Output of a DFT surrogate for materials that may not exist (not simulated directly)

## rhombohedral ReCl3 (space group No. 166)
ML-r2SCAN+rVV10 results
hole DOS mass m_dh: 14.6 mₑ

## orthorhombic IH4Sn(HPO4)Br (space group No. 62)
ML-r2SCAN+rVV10 results
hole DOS mass m_dh: 4.9 mₑ

## orthorhombic VNiB18N2 (space group No. 20)
ML-r2SCAN results
hole DOS mass m_dh: 2.78 mₑ

## monoclinic AlMgO2F (space group No. 15)
ML-r2SCAN results
hole DOS mass m_dh: 5.2 mₑ

## Cs4RbZr3O12 (space group Immm)
ML-r2SCAN results
hole DOS mass m_dh: 5.7 mₑ

## orthorhombic Cs2BaCl3F (space group No. 65)
ML-r2SCAN+U+rVV10 results
hole DOS mass m_dh: 7.1 mₑ

## orthorhombic Na2BeSi2O6 (space group No. 43)
ML-r2SCAN results
hole DOS mass m_dh: 9.9 mₑ

## trigonal TlAgSeBr6 (space group No. 149)
ML-r2SCAN+rVV10 results
hole DOS mass m_dh: 2.66 mₑ

## W9H18Cl2N6OS (space group P-1)
ML-r2SCAN+rVV10 results
hole DOS mass m_dh: 4.9 mₑ

## cubic AgBi5S8 (space group No. 216)
ML-r2SCAN+rVV10 results
hole DOS mass m_dh: 7.6 mₑ

## monoclinic Ca3In2Sb4 (space group No. 15)
ML-r2SCAN results
hole DOS mass m_dh: 0.286 mₑ

## cubic Ag3B2As3S9 (space group No. 215)
ML-r2SCAN results
hole DOS mass m_dh: 4.2 mₑ